Estimates for ideal, clean interfaces

Formula & Functional & Work of separation [J/m²] \\
\hline
tetragonal NbPd$_{3}$(112)/hexagonal La(0001) & ML-estimated r2SCAN+rVV10 & 3 \\
trigonal La$_{2}$O$_{3}$(0001)/orthorhombic CsS(010) & ML-estimated r2SCAN+rVV10 & 0.5 \\